{"compound": "Ag2Se3Si", "space_group": "No. 36", "method": "ML-DFT (r2SCAN)", "remark": "without LO-TO splitting", "highest Γ-point phonon frequency [cm⁻¹]": 453}
{"compound": "Pb5SeS4", "space_group": "I4/m", "method": "ML-r2SCAN+rVV10", "remark": "without LO-TO splitting", "highest Γ-point phonon frequency [cm⁻¹]": 180}
{"compound": "AgBaF6Y", "space_group": "No. 163", "method": "ML-DFT (r2SCAN)", "remark": "without LO-TO splitting", "highest Γ-point phonon frequency [cm⁻¹]": 453}
{"compound": "HfMgN2", "space_group": "No. 166", "method": "ML-r2SCANh", "remark": "without LO-TO splitting", "highest Γ-point phonon frequency [cm⁻¹]": 661}
{"compound": "Cd4O8PdSb", "space_group": "No. 65", "method": "ML-r2SCAN+U", "remark": "without LO-TO splitting", "highest Γ-point phonon frequency [cm⁻¹]": 688}
{"compound": "GaLu3O6", "space_group": "No. 36", "method": "ML-r2SCAN+rVV10", "remark": "without LO-TO splitting", "highest Γ-point phonon frequency [cm⁻¹]": 689}
{"compound": "AsCl4CuNa2S5", "space_group": "No. 111", "method": "ML-r2SCAN+rVV10", "remark": "without LO-TO splitting", "highest Γ-point phonon frequency [cm⁻¹]": 472}
{"compound": "ZrAg4Pt6Au", "space_group": "Cmmm", "method": "ML-DFT (r2SCAN)", "remark": "without LO-TO splitting", "highest Γ-point phonon frequency [cm⁻¹]": 218}
{"compound": "BaCo4O7Y", "space_group": "No. 36", "method": "ML-r2SCAN+U", "remark": "without LO-TO splitting", "highest Γ-point phonon frequency [cm⁻¹]": 671}
{"compound": "Ca2O5Y2", "space_group": "No. 147", "method": "ML-DFT (r2SCAN)", "remark": "without LO-TO splitting", "highest Γ-point phonon frequency [cm⁻¹]": 593}
{"compound": "AlMoTe4·2H2O", "space_group": "P21/c", "method": "ML-DFT (r2SCAN)", "remark": "without LO-TO splitting", "highest Γ-point phonon frequency [cm⁻¹]": 2883}
{"compound": "C2RuSc13Si9", "space_group": "No. 20", "method": "ML-DFT (r2SCAN)", "remark": "without LO-TO splitting", "highest Γ-point phonon frequency [cm⁻¹]": 574}
{"compound": "AsKO3", "space_group": "No. 152", "method": "ML-DFT (r2SCAN)", "remark": "without LO-TO splitting", "highest Γ-point phonon frequency [cm⁻¹]": 953}
{"compound": "Mn23Ni7O40", "space_group": "No. 5", "method": "ML-r2SCAN+U+rVV10", "remark": "without LO-TO splitting", "highest Γ-point phonon frequency [cm⁻¹]": 637}
{"compound": "Bi3Gd5Se12", "space_group": "No. 230", "method": "ML-HSE06+D3", "remark": "without LO-TO splitting", "highest Γ-point phonon frequency [cm⁻¹]": 205}
{"compound": "CoFeSi2Ti", "space_group": "No. 156", "method": "ML-DFT (r2SCAN)", "remark": "without LO-TO splitting", "highest Γ-point phonon frequency [cm⁻¹]": 428}
{"compound": "AuIn2Li", "space_group": "No. 225", "method": "ML-r2SCAN+rVV10", "remark": "without LO-TO splitting", "highest Γ-point phonon frequency [cm⁻¹]": 246}
{"compound": "ClGdO", "space_group": "No. 129", "method": "ML-DFT (r2SCAN)", "remark": "without LO-TO splitting", "highest Γ-point phonon frequency [cm⁻¹]": 507}
{"compound": "Mg14MnNiO16", "space_group": "No. 123", "method": "ML-r2SCAN+U", "remark": "without LO-TO splitting", "highest Γ-point phonon frequency [cm⁻¹]": 625}
{"compound": "AgS8Y5", "space_group": "No. 1", "method": "ML-r2SCAN+rVV10", "remark": "without LO-TO splitting", "highest Γ-point phonon frequency [cm⁻¹]": 331}
{"compound": "TlAl3Sb4", "space_group": "P-43m", "method": "ML-HSEsol", "remark": "without LO-TO splitting", "highest Γ-point phonon frequency [cm⁻¹]": 324}
{"compound": "ordered K0.5Na0.5BaSiO4", "space_group": "No. 14", "method": "ML-DFT (r2SCAN)", "remark": "without LO-TO splitting", "highest Γ-point phonon frequency [cm⁻¹]": 1066}
{"compound": "O8S2Zr", "space_group": "No. 31", "method": "ML-DFT (r2SCAN)", "remark": "without LO-TO splitting", "highest Γ-point phonon frequency [cm⁻¹]": 1359}
{"compound": "In2O4Zn3", "space_group": "No. 160", "method": "ML-DFT (r2SCAN)", "remark": "without LO-TO splitting", "highest Γ-point phonon frequency [cm⁻¹]": 578}
{"compound": "InKS2", "space_group": "No. 15", "method": "ML-r2SCAN+rVV10", "remark": "without LO-TO splitting", "highest Γ-point phonon frequency [cm⁻¹]": 343}
{"compound": "GeNbO4", "space_group": "No. 12", "method": "ML-r2SCAN0", "remark": "without LO-TO splitting", "highest Γ-point phonon frequency [cm⁻¹]": 886}
{"compound": "NaO2Sc", "space_group": "No. 166", "method": "ML-DFT (r2SCAN)", "remark": "without LO-TO splitting", "highest Γ-point phonon frequency [cm⁻¹]": 562}
{"compound": "CdO4Yb2", "space_group": "No. 227", "method": "ML-r2SCAN+U", "remark": "without LO-TO splitting", "highest Γ-point phonon frequency [cm⁻¹]": 578}
{"compound": "AlCSe4Zn2", "space_group": "No. 121", "method": "ML-DFT (r2SCAN)", "remark": "without LO-TO splitting", "highest Γ-point phonon frequency [cm⁻¹]": 807}
{"compound": "Sc2TeS2", "space_group": "Fdd2", "method": "ML-DFT (r2SCAN)", "remark": "without LO-TO splitting", "highest Γ-point phonon frequency [cm⁻¹]": 339}
{"compound": "Hf5MgSb3", "space_group": "No. 193", "method": "ML-DFT (r2SCAN)", "remark": "without LO-TO splitting", "highest Γ-point phonon frequency [cm⁻¹]": 276}
{"compound": "AsSZr2", "space_group": "No. 160", "method": "ML-r2SCAN+rVV10", "remark": "without LO-TO splitting", "highest Γ-point phonon frequency [cm⁻¹]": 318}